Throughout this document, values are a machine-learned model's estimates of what the named functional would produce, not calculations or measurements. Some random noise has been added.

Here the segregation energy (energy change on moving the dopant from inside the semiconductor to its most stable interface site) for the lanthanum/silicon(001) heterointerface hosting the P-on-Si substitution (remark: an idealized interface) is given by estimated r²SCAN as -1.9 eV.
If you need the interfacial dopant segregation energy for substitutional N at the YGa₂/SiGe(110) interface (remark: an idealized interface), estimated r²SCAN gives -2.64 eV.
Estimated HSE06 | N on O's site next to Zn on Sc's site in cubic Sc2O3 (Ia-3) | binding energy Eb for neutral defects (positive means attraction) | 0.2 eV
Within estimated r²SCAN, the minimum segregation energy (interface minus semiconductor interior, at the most favourable site) for one H atom in an interstitial position at the boundary between germanium(001) and a film of a-Al₀.₈Y₀.₂O₁.₅ (remark: an idealized interface; a learned potential made the glass) comes to about -1.5 eV.
Estimated HSE06 | Clᵢ–P_Te in zincblende CdTe | association energy for neutral pair from neutral constituents (positive = bound) | about 0.64 eV
Within estimated r²SCAN, the best-site segregation energy (interface minus semiconductor interior) for the As_Si substitutional defect at an interface site in the yttrium/silicon(111) stack (remark: an idealized interface) comes to -2.5 eV.
Next is the F_Ge–Znᵢ center in zinc blende SiGe (an ordered alloy), where estimated HSE06 puts the E_bind (positive = bound) for neutral defects at 3.2 eV.
If you need the binding energy of the complex (> 0 is attractive) for neutral defects for Ag on Ge's site next to Be on Ge's site in diamond-cubic Ge (Fd-3m), estimated HSE06 gives 0.5 eV.
The estimated r2SCAN+rVV10 relaxed work of adhesion for palladium silicide (10-11) (Fe2P structure) covered first with 9.4 atoms/nm² of B and then with tin(100) (remark: this method has passed no lab check, and failed one on pairs that react) is about 1.3 J/m^2.
If you need the complex binding energy (neutral defects, > 0 is attractive) for a molybdenum dopant on a gallium site next to a sodium dopant on a gallium site in beta-Ga2O3, estimated HSE06 gives 2.47 eV.
If you need the interstitial binding energy (relative to the existing neutral cluster and a distant neutral interstitial, positive if bound) for a cluster of three P substituted next to a vacancy in Ge after capturing interstitial Pd, estimated HSE06 gives 3.5 eV.
Estimated HSE06 puts the Eb (neutral pair from neutral constituents, > 0 is attractive) for the (Na_i–Si_Ge) defect complex in diamond-cubic Ge at 0.02 eV.
We report the estimated HSE06 binding energy E_b for neutral defects (positive means attraction) for H on Ge's site next to interstitial Fe in zinc-blende SiGe (F-43m, an ordered alloy) as about 3.4 eV.
The value we adopt for the estimated HSE06 cumulative binding energy of the NP3V cluster in α-Ge (remark: all defects neutral) is 6.7 eV.
Estimated HSE06 puts the binding energy E<sub>b</sub> for neutral defects (energy cost of separating the pair) for Mn on Ge's site next to Mo on Ge's site in diamond-cubic Ge (Fd-3m) at 2.04 eV.
In the case of a monovacancy with four Bi substituted in its first shell in α-germanium with the Al_i defect attached, the neutral-interstitial binding energy from estimated HSE06 is about 1.5 eV.
